Machine-learning estimates, not calculations

Cu(111) on Ta2O5(111) (B-type pentoxide structure) / ML-estimated r2SCAN+rVV10 (remark: this method failed a lab check: a work of adhesion's change between two substrates) / reversible work per unit area to separate the interface into two free surfaces 0.93 J m⁻²
P21/m Ir4Si5(001) on Im-3m Li(100) / ML-estimated r2SCAN+rVV10 / work per unit area to separate the interface into two free surfaces 2.39 J m⁻²
SiO₂ (0001) (quartz structure)/Re (0001) interface / ML-estimated r2SCAN+rVV10 (remark: this method failed a lab check: a work of adhesion's change between two substrates) / reversible work per unit area to separate the interface into two free surfaces 0.35 J m⁻²
P63/mmc Hf2S(0001) on P63/mmc Ru2B3(10-12) / ML-estimated r2SCAN+rVV10 / work per unit area to separate the interface into two free surfaces 5.02 J m⁻²